Estimates from a network trained on simulations for materials that may not exist (not calculations):

formula  space group  theory  bulk modulus [GPa]
Sr2Pt4GaZn3  P-4m2  ML-r²SCAN  103